- As3 Sb1 Te6 in Cm, no. 8: ML-r²SCAN (remark: without LO-TO splitting) highest optical phonon frequency at Γ 202 1/cm
- Ba3Sr6Np2Ta4Sb12N6 in P2/m, (001) surface: ML-r²SCAN work function Φ 2.5 eV
- Pb2 Pt6 Si1 in P-62m, no. 189: ML-PBEsol with spin–orbit coupling electrical resistivity at 300 K 37 μΩ cm
- Fe2 Ti1 V1 in P4/mmm, no. 123: ML-r²SCAN plasma energy ħω_p 5.0 eV
- amorphous Zn49Ga36Sn15 oxide: ML-r²SCAN (remark: a learned potential made the glass) total dielectric constant (electronic + ionic) 13
- Ca(111) on SrO-ended SrTiO3(001) (cubic perovskite structure): ML-r²SCAN+rVV10 (remark: this method failed a lab check) work of separation W_sep 1.2 J/m²
- 67.8B2O3-26.1SrO-6.1La2O3 glass (mol%): ML-r²SCAN (remark: a learned potential made the glass) total dielectric constant (electronic + ionic) 7.0
- Ge1 I1 O6 Rb1 in P6322, no. 182: ML-r²SCAN shear elastic modulus 32 GPa
- Li8 Po1 Sb2 in Immm, no. 71: ML-GW (G₀W₀@HSE06) predicted E_gap 2.0 eV
- NaNbO3 in Pm-3m: ML-B3LYP ε_inf 5.0
- junction between CaxPb1−xZrO3 (x = 0.5) and YScO3, (001) orientation, at the in-plane lattice constant of PbZr0.25Sn0.75O3: an ML model of a dielectric-dependent hybrid with spin–orbit coupling (remark: this method failed a lab check) Ec(YScO3) - Ec(Ca0.5Pb0.5ZrO3) 1.0 eV
- F1 O2 Sb1 in P21/c, no. 14, (100) surface: ML-r²SCAN+rVV10 ionization potential (IP) 9.4 eV
- Cd4 S1 Se2 Te1 in I-42m, no. 121: ML-HSE ε_inf 6.2
- Ca1 La1 O6 Sr1 Y1 in P21, no. 4: ML-r²SCANh ΔHf -3.2 eV atom⁻¹
- RbCuScCl6 in C2: ML-r²SCAN+rVV10 ΔHf -1.9 eV atom⁻¹
- Al6 Ba2 O19 Zr4 in C2/c, no. 15, (11-3) surface: ML-BEEF-vdW, on RPBE's structures O adsorption energy (BEEF-vdW) 1.6 eV
- NbFe6Ga6 in P6/mmm: ML-GGA-PBEsol electrical resistivity at 300 K 89 μΩ cm
- Ba1 S4 Zn3 in P3121, no. 152: ML-r²SCAN+rVV10 shear elastic modulus 31 GPa
- Ag2B2O5 in C2/c: ML-HSE ε_inf 5.8
- As1 Au1 Ba2 Cu1 Ge1 Pd5 in Cmm2, no. 35: ML-r²SCAN plasma energy ħω_p 3.2 eV
- Ra2LuNpO6 in P-6c2, neutral O vacancy, O-rich: ML-r²SCAN formation enthalpy 5.2 eV
- Al3 F12 Fr2 Li1 in R-3m, no. 166, Al_Li center, in the growth that favours it most: ML-r²SCAN with HSE06 band edges (remark: further charges may be stable) defect formation energy E^f for a mid-gap Fermi level -1.8 eV
- S4 Sc1 Y1 Zn1 in Imma, no. 74: ML-r²SCAN+rVV10 predicted E_gap 1.1 eV
- Al5 Ce2 Ni3 in Ibam, no. 72: ML-r²SCAN electrical resistivity at 300 K 80 μΩ cm